Surrogate-model predictions

We ran ML-estimated r2SCAN+rVV10 on P63/mmc V2GaC(0001) on Amm2 BaTiO3(100) (remark: this method failed a lab check: work of separation) and found that its work of separation (WoS) is 3.09 J/m2.
We ran ML-estimated r2SCAN+rVV10 on a hexagonal Zr(0001)/cubic TbHg(100) junction and found that its work of separation (WoS) is 2.92 J/m2.
We ran ML-estimated r2SCAN+rVV10 on a rhombohedral Zr3O(10-11)/CsCl-type NdCd(110) junction and found that its work of separation (WoS) is 2.45 J/m2.
We ran ML-estimated r2SCAN+rVV10 on a tetragonal CuInS2(110)/orthorhombic Ca3GeO(121) junction and found that its work of separation (WoS) is 1.51 J/m2.
When Im-3m Na(110) on Fd-3m LaRu2(100) is calculated with ML-estimated r2SCAN+rVV10, the work of separation (WoS) is 1.26 J/m2.
We ran ML-estimated r2SCAN+rVV10 on a CrB-type NiB(010)/half-Heusler TaRuSb(110) junction (remark: this method failed a lab check: work of separation) and found that its work of separation (WoS) is 2.83 J/m2.
We ran ML-estimated r2SCAN+rVV10 on Pm-3m HfRu(100) on I4/mcm CoSn2(101) and found that its work of separation (WoS) is 3.54 J/m2.
We ran ML-estimated r2SCAN+rVV10 on a TiSi2-type RuAl2(111)/tetragonal SnO2(110) junction and found that its work of separation (WoS) is 2.22 J/m2.
When Pm-3m TbZn(110) on F-43m BAs(110) is calculated with ML-estimated r2SCAN+rVV10 (remark: this method failed a lab check: work of separation), the work of separation (WoS) is 2.45 J/m2.
When a CrB-type TaB(010)/hexagonal Mo2GaC(10-10) junction is calculated with ML-estimated r2SCAN+rVV10, the work of separation (WoS) is 4.95 J/m2.
When a tetragonal Ba2HfS4(001)/cubic CaF2(110) junction is calculated with ML-estimated r2SCAN+rVV10, the work of separation (WoS) is 0.47 J/m2.
We ran ML-estimated r2SCAN+rVV10 on P6222 NbGe2(0001) on Fm-3m Au(111) and found that its work of separation (WoS) is 2.46 J/m2.
When a bcc Nb(110)/perovskite YScO3(001) junction is calculated with ML-estimated r2SCAN+rVV10 (remark: this method failed a lab check: work of separation), the work of separation (WoS) is 2.22 J/m2.
When P21/c Pd7Se2(001) on I4/mmm Sr3Ti2O7(001) is calculated with ML-estimated r2SCAN+rVV10 (remark: this method failed a lab check: work of separation), the work of separation (WoS) is 1.16 J/m2.
We ran ML-estimated r2SCAN+rVV10 on a cubic Nb3Pt(100)/TaN(10-10) (P-6m2) junction and found that its work of separation (WoS) is 3.19 J/m2.
We ran ML-estimated r2SCAN+rVV10 on RuAl(110) on O-terminated PdCoO2(0001) (delafossite structure) (remark: this method has passed no lab check, and failed one on pairs that react) and found that its interfacial cleavage energy is 3.73 J/m2.